Estimates for ideal, clean interfaces

CaCN2 (01-12) [R-3m] grown on LaAlO3 (110) [Pm-3m] by ML-estimated r2SCAN+rVV10 -> work of separation 1.5 J m-2
Ba2BiSbO6 (10-14) [R-3] grown on BaF2 (110) [Fm-3m] by ML-estimated r2SCAN+rVV10 -> work of separation 0.6 J m-2
W5Si3 (101) [I4/mcm] grown on Pb (111) [Fm-3m] by ML-estimated r2SCAN+rVV10 -> work of separation 2 J m-2
CoGe2 (111) [Cmce] grown on ZrRu (111) [Pm-3m] by ML-estimated r2SCAN+rVV10 -> work of separation 3.9 J m-2
V3B4 (110) [Immm] grown on CdTe (100) [F-43m] by ML-estimated r2SCAN+rVV10 (remark: this method failed a lab check: work of separation) -> work of separation 1.3 J m-2
Ti3O (0001) [P-31c] grown on SrAg5 (0001) [P6/mmm] by ML-estimated r2SCAN+rVV10 -> work of separation 3.1 J m-2
R-3m Bi2Se3(0001) on Pnma BaCu2Se2(101) by ML-estimated r2SCAN+rVV10 -> work of separation 0.4 J m-2
CaMg2As2 (0001) [P-3m1] grown on Sr4As2O (101) [I4/mmm] by ML-estimated r2SCAN+rVV10 -> work of separation 0.8 J m-2
PtGe (011) [Pnma] grown on TaO2 (100) [P4_2/mnm] by ML-estimated r2SCAN+rVV10 -> work of separation 0.7 J m-2
RuAl (110) [Pm-3m] grown on K2Pt (110) [Fm-3m] by ML-estimated r2SCAN+rVV10 (remark: this method failed a lab check: work of separation) -> work of separation 1.7 J m-2
P6322 Ni3N(11-21) on Cmcm VB(001) by ML-estimated r2SCAN+rVV10 -> work of separation 4.9 J m-2
WB2 (0001) [P6_3/mmc] grown on SrSe (100) [Fm-3m] by ML-estimated r2SCAN+rVV10 (remark: this method failed a lab check: work of separation) -> work of separation 1.3 J m-2
Hf2Ge (211) [I4/mcm] grown on Dy (10-11) [P6_3/mmc] by ML-estimated r2SCAN+rVV10 -> work of separation 2.6 J m-2
MnF2 (110) [P4_2/mnm] grown on MgWO4 (11-1) [P2/c] by ML-estimated r2SCAN+rVV10 -> work of separation 1 J m-2
TiGa3 (001) [I4/mmm] grown on CaGeN2 (001) [I-42d] by ML-estimated r2SCAN+rVV10 (remark: this method failed a lab check: work of separation) -> work of separation 2.6 J m-2
TiIr3 (111) [Pm-3m] grown on Mg3Sb2 (0001) [P-3m1] by ML-estimated r2SCAN+rVV10 (remark: this method failed a lab check: work of separation) -> work of separation 2.2 J m-2
Fm-3m Ag(110) on I4/mmm Gd2BiO2(103) by ML-estimated r2SCAN+rVV10 -> work of separation 1.2 J m-2
Pnma TiSi(210) on P4/nmm TaMoN(001) by ML-estimated r2SCAN+rVV10 -> work of separation 1.6 J m-2
TlBr (110) [Pm-3m] grown on BaTiO3 (11-20) [R3m] by ML-estimated r2SCAN+rVV10 -> work of separation 0.9 J m-2
P-4m2 AlGaAs2(001) [zincblende (100)] on R-3m NaYS2(10-14) by ML-estimated r2SCAN+rVV10 -> work of separation 0.8 J m-2
YMg (100) [Pm-3m] grown on GaP (110) [F-43m] by ML-estimated r2SCAN+rVV10 (remark: this method failed a lab check: work of separation) -> work of separation 2.4 J m-2
Ti2N (110) [P4_2/mnm] grown on In (110) [I4/mmm] by ML-estimated r2SCAN+rVV10 -> work of separation 3.1 J m-2
Pd2B (010) [Pnnm] grown on InTe (110) [Fm-3m] by ML-estimated r2SCAN+rVV10 -> work of separation 1.5 J m-2
P42/mnm V8N(100) on Fddd TiSi2(010) by ML-estimated r2SCAN+rVV10 -> work of separation 4.4 J m-2